Predictions of a model fitted to DFT for real and hypothetical materials (not calculations)

Sc3PdGa (Cmcm) by ML-r²SCAN => bulk modulus B 87 GPa
CaMg6Be3Zn2Se12 (Cm) by ML-r2SCAN+rVV10 => G-modulus 21.4 GPa
(112) Fe2SiTe2S2 surface (P-4m2) by an ML model of the study of adsorption in HSE06+D4 (starting from r2SCAN+rVV10's structures) => E_ads of CO (HSE06+D4) -0.88 eV
K4SiSnO6 (C2/c) by ML-r²SCAN => me* 0.50 m_0